ML estimates:

amorphous SiO2–HfO2 dielectric stack incorporating a layer of V–Y–O with cation fractions of 50% V and 50% Y by ML-r2SCAN meta-GGA (remark: a learned potential made the glass; this method failed a lab check; the HfO2 is largely crystalline) → threshold shift -0.237 V
SiGe (100)/ScIn3 interface by ML-r²SCAN with HSE06 band edges (remark: this method failed a lab check) → electron barrier 0.31 eV
Zn7Sr8PtF40 (0 1 0) surface (P-1) by ML-r2SCAN meta-GGA → surface energy 0.44 J/m2
Ba2CaMoO6 (1 0 -1) surface (P2_1/c) by ML-r2SCAN meta-GGA → surface energy 1.03 J/m2
In0.125Ga0.875As0.4375Sb0.5625/In0.5625Al0.4375As0.5P0.1875Sb0.3125 on Al0.0625Ga0.9375Sb(001) by ML-HSE06+SOC (remark: this method failed a lab check) → hole barrier from the first layer into the second 0.40 eV
amorphous SiO2/HfO2 with an oxide layer of 75% Nb and 25% Sc by ML-r2SCAN meta-GGA (remark: a learned potential made the glass; this method failed a lab check; the HfO2 is largely crystalline) → threshold shift -0.144 V
Si0.79Ti0.21O1.31N0.46 glass by an ML model of a learned potential → density 2.71 g/cm³
NiRh2C2 (C2/c) by ML-r2SCAN meta-GGA → plasma frequency 3.61 eV